Estimated by a model fitted to DFT

wurtzite ZnO (P6_3mc, hexagonal), Cd_Zn–Li_i complex
functional: ML-estimated HSE
binding energy of the complex for neutral defects (energy cost of separating the pair): 0.11 eV

monoclinic HfO2 (P2_1/c, monoclinic), In_Hf–N_i complex
functional: estimated HSE
remark: shallow levels aren't counted
ε(+3/+2) − E_v: 0.12 eV

zinc-blende ZnSe (F-43m, cubic), interstitial arsenic (As_i) diffusion, charge state +3
functional: estimated HSE
migration barrier: 1.02 eV

monoclinic ZrO2 (P21/c), Ag on Zr's site next to Mn on Zr's site
functional: ML-HSE
remark: shallow levels aren't counted
ε(+1/0) − E_v: 0.77 eV

Si-I, Co_i–N_i complex
functional: ML-HSE
binding energy of the complex for Co_i^• + N_i′ -> (Co_i–N_i)^× (energy cost of separating the pair): 1.56 eV

C (Fd-3m), interstitial F next to interstitial O
functional: estimated HSE
binding energy of the complex for Fermi level in the middle of the gap (energy cost of separating the pair): 1.19 eV

β-Ga2O3 (C2/m, monoclinic), gallium-vacancy-assisted migration of gallium-site lutetium, charge state -3
functional: estimated HSE
migration barrier: 2.14 eV

3C-SiC (F-43m), B on Si's site next to Ca on C's site
functional: ML-estimated HSE
remark: shallow levels aren't counted
ε(0/-1) − E_v: 1.58 eV

rutile GeO2 (P4_2/mnm, tetragonal), C_O–Hf_Ge complex
functional: estimated HSE
binding energy of the complex for Fermi level in the middle of the gap (energy cost of separating the pair): -0.19 eV

wurtzite GaN (P6_3mc, hexagonal), S_N–Fe_i complex
functional: estimated HSE
binding energy of the complex for S_N^• + Fe_i^× -> (S_N–Fe_i)^• (energy cost of separating the pair): 0.03 eV

sapphire (Al2O3), Sn_Al–Co_i complex
functional: surrogate HSE
binding energy of the complex for Sn_Al^• + Co_i^•• -> (Sn_Al–Co_i)^••• (energy cost of separating the pair): -0.99 eV

ZnGaInO4 (P2/m, monoclinic), Ge_Zn–Zn_Ga complex, ordered mixed crystal
functional: ML-HSE
binding energy of the complex for Ge_Zn^•• + Zn_Ga′ -> (Ge_Zn–Zn_Ga)^• (energy cost of separating the pair): 0.79 eV